Estimated by a model fitted to DFT

Strontium substituting for silicon paired with arsenic substituting for silicon in zinc-blende SiC was studied in ML-estimated HSE06 hybrid DFT, where its pairing energy ((As_Si–Sr_Si)[+] formed from As_Si[+] + Sr_Si[0], > 0 is attractive) equals 0.27 eV.